Machine-learning estimates for known or invented materials (not simulated directly):

When AgScO₂(0001) (R3̄m)/titanium dioxide (100) (P4₂/mnm) is calculated with ML-r2SCAN+rVV10 with HSE06 band edges, the CBO (AgScO₂ − TiO₂) is 2.6 eV. When ScErHf₂P₄ (#10) is calculated with ML-r2SCAN, the rms electron group velocity at EF is 7.8 ×10⁵ m/s. When HgScCsSe₃ (#63) is calculated with ML-r2SCAN+rVV10, the elastic tensor component C11 is 64 GPa. When Ti2YPd2 (P4/mbm) is calculated with ML-r2SCAN, the ωp,min is 2.0 eV. When Cu₂EuGe₂ (#139) is calculated with ML-r2SCAN, the Fermi-level density of states g(EF) in the presence of SOC is 0.7 per eV per atom. When Sn₃RuCa₅ (#193) is calculated with ML-r2SCAN, the resistivity–mean free path product along the worst axis is 55 ×10⁻¹⁶ Ω m². When C18H4Cr2O4 (P21/c) is calculated with ML-HSE06, the estimated electronic band gap Eg with SOC included is 2.4 eV. When ZnIr2Se4 (Fd-3m) is calculated with ML-r2SCAN, the centroid of the phonon DOS is 174 cm⁻¹. When Pd₆Sn₂Ga₃Zn₃ (#157) is calculated with ML-r2SCAN, the R at λ = 450 nm is 53 %. We ran ML-r2SCAN+rVV10 on In₂AgAsSe₂ (#119) and found that its basal-plane hole effective mass is 0.6 m₀. When RuCoHfCa (#99) is calculated with ML-r2SCAN, the Fermi-level density of states g(EF) in the presence of SOC is 0.45 per eV per atom. We ran ML-r2SCAN+U and HSE06 on BiYO₃ (#148) and found that its optical anisotropy Δn is 0.07. We ran ML-r2SCAN on Ba₅B₄MoO₁₄ (#9) (temperature: 300 K) and found that its median lifetime of heat-carrying phonons is 6 ps. When PdIr₂Mg₃La₁₂ (#11) is calculated with ML-r2SCAN, the product of electrical resistivity ρ and carrier mean free path λ is 31 ×10⁻¹⁶ Ω m². When Sn₇TcMn₈Mg₁₆O₄₈ (#54) is calculated with ML-r2SCAN + SOC, the conduction-band spin-splitting coefficient α is 0.000 eV Å. When In₆PBi₂ (#38) is calculated with ML-r2SCAN+rVV10, the C_abs/V of a small sphere in water (700–1350 nm) is 2.7 μm²/μm³.